kesterite Cu2ZnSnS4(100)/tetragonal AlInAs2(100) [zincblende (110)] interface by ML-r²SCAN+rVV10 with HSE06 band edges => VBM of the film relative to the substrate -0.1 eV
P42/mnm GeO2(100) on C2/m Al2O3(100) by ML-r²SCAN+rVV10 with HSE06 band edges => VBM of the film relative to the substrate -0.7 eV
ε-ZnO2H2(001)/cubic La2O3(110) interface by ML-r²SCAN+rVV10 with HSE06 band edges => VBM of the film relative to the substrate -1.2 eV
cubic BeS(111)B/tetragonal InGaSb2(112) [zincblende (110)] interface by ML-r²SCAN+rVV10 with HSE06 band edges => VBM of the film relative to the substrate -2.0 eV
cubic CuCl(110)/palmierite-type Ba3P2O8(0001) interface by ML-r²SCAN+rVV10 with HSE06 band edges => VBM of the film relative to the substrate 0.1 eV
orthorhombic Sb2Se3(100)/tetragonal Cu2ZnSnSe4(100) interface by ML-r²SCAN+rVV10 with HSE06 band edges => VBM of the film relative to the substrate -0.3 eV
cubic K2Se(110)/cubic SrS(100) interface by ML-r²SCAN+rVV10 with HSE06 band edges => VBM of the film relative to the substrate 0.3 eV
I-42d CuAlSe2(101) on I-42d MgGeAs2(100) by ML-r²SCAN+rVV10 with HSE06 band edges => VBM of the film relative to the substrate -0.5 eV
Immm RbO(011) on P-3m1 Ge2Sb2Te5(0001) by ML-r²SCAN+rVV10 with HSE06 band edges => VBM of the film relative to the substrate -0.3 eV
cuprite Cu2O(110)/rhombohedral BaTiO3(11-20) interface by ML-r²SCAN+rVV10 with HSE06 band edges => VBM of the film relative to the substrate 2.4 eV
trigonal SrZn2As2(10-11)/trigonal CaMg2Bi2(0001) interface by ML-r²SCAN+rVV10 with HSE06 band edges => VBM of the film relative to the substrate -0.5 eV
Pa-3 PtP2(110) on Immm CsS(011) by ML-r²SCAN+rVV10 with HSE06 band edges => VBM of the film relative to the substrate 0.0 eV
monoclinic TiS3(001)/monoclinic TaON(100) interface by ML-r²SCAN+rVV10 with HSE06 band edges => VBM of the film relative to the substrate 1.6 eV
P-4m2 HgCdTe2(100) [zincblende (110)] on P42/mnm CoF2(100) by ML-r²SCAN+rVV10 with HSE06 band edges => VBM of the film relative to the substrate 2.1 eV
I-42m Zr3GeO8(101) on P63/mmc WSe2(0001), fit 2 by ML-r²SCAN+rVV10 with HSE06 band edges => VBM of the film relative to the substrate -2.0 eV
P42/nmc ZrO2(100) on I41/amd HfSiO4(100) by ML-r²SCAN+rVV10 with HSE06 band edges => VBM of the film relative to the substrate 0.5 eV